ML estimates for real and hypothetical materials (not simulated directly)

[ML-r2SCAN+rVV10 with HSE06 band edges] ordered Hf0.75Zr0.25O2 in #166, vacant Zr site, in the growth that favours it most (remark: further charges may be stable): formation energy in the +1 charge state with the Fermi level at the valence band maximum = 5.27 eV
[ML-r2SCAN with HSE06 band edges] Y3LuO6 in #148, vacant Lu site, in the growth that favours it most (remark: further charges may be stable): formation energy in the +1 charge state with the Fermi level at the valence band maximum = 5.33 eV
[ML-r2SCAN with HSE06 band edges] SrGa2Se4 in #70, Ru substitutional on Ga, in the growth that favours it most (remark: further charges may be stable): formation energy in the +1 charge state with the Fermi level at the valence band maximum = 0.30 eV
[ML-r2SCAN with HSE06 band edges] CsNa2P3O9 in P-1, interstitial Cs, in the growth that favours it most (remark: further charges may be stable): formation energy in the +1 charge state with the Fermi level at the valence band maximum = -1.91 eV
[ML-r2SCAN+rVV10 with HSE06 band edges] ordered MoSe1.5S0.5 in #156, F substitutional on S, in the growth that favours it most (remark: further charges may be stable): formation energy in the +1 charge state with the Fermi level at the valence band maximum = 0.97 eV
[ML-r2SCAN with HSE06 band edges] Sr2MgGe2O7 melilite, Al substitutional on Mg, in the growth that favours it most (remark: further charges may be stable): formation energy in the +1 charge state with the Fermi level at the valence band maximum = -3.77 eV
[ML-r2SCAN+rVV10 with HSE06 band edges] Cd3BeTe4 in #121, Se substitutional on Te, in the growth that favours it most (remark: further charges may be stable): formation energy in the +1 charge state with the Fermi level at the valence band maximum = 0.70 eV
[ML-r2SCAN+rVV10 with HSE06 band edges] Sc6WO12 in #148, Sc antisite on the W site, in the growth that favours it most (remark: further charges may be stable): formation energy in the +1 charge state with the Fermi level at the valence band maximum = 3.99 eV
[ML-r2SCAN with HSE06 band edges] Sr2Ti3O8 in #12, interstitial H atom, in the growth that favours it most (remark: further charges may be stable): formation energy in the +1 charge state with the Fermi level at the valence band maximum = -2.35 eV
[ML-r2SCAN with HSE06 band edges] ScNbO4 in #2, vacant O site, in the growth that favours it most (remark: further charges may be stable): formation energy in the +1 charge state with the Fermi level at the valence band maximum = -1.93 eV
[ML-r2SCAN+rVV10 with HSE06 band edges] PbSnSe2 in #160, In substitutional on Sn, in the growth that favours it most (remark: further charges may be stable): formation energy in the +1 charge state with the Fermi level at the valence band maximum = 0.47 eV
[ML-r2SCAN+rVV10 with HSE06 band edges] ordered BaSe0.5S0.5 in #166, interstitial H atom, in the growth that favours it most (remark: further charges may be stable): formation energy in the +1 charge state with the Fermi level at the valence band maximum = -0.17 eV
[ML-r2SCAN+rVV10 with HSE06 band edges] AgCuTl2Se4 in #82, vacant Se site, in the growth that favours it most (remark: further charges may be stable): formation energy in the +1 charge state with the Fermi level at the valence band maximum = 1.22 eV
[ML-r2SCAN with HSE06 band edges] wurtzite-kesterite Ag2ZnSiS4, vacant Ag site, in the growth that favours it most (remark: further charges may be stable): formation energy in the +1 charge state with the Fermi level at the valence band maximum = 1.38 eV
[ML-r2SCAN with HSE06 band edges] Hg2P3Cl in C2/c, O on Cl's site, in the growth that favours it most (remark: further charges may be stable): formation energy in the +1 charge state with the Fermi level at the valence band maximum = 0.62 eV
[ML-r2SCAN+rVV10 with HSE06 band edges] LaZnInTe3 in Cmcm, Te on La's site, in the growth that favours it most (remark: further charges may be stable): formation energy in the +1 charge state with the Fermi level at the valence band maximum = 1.01 eV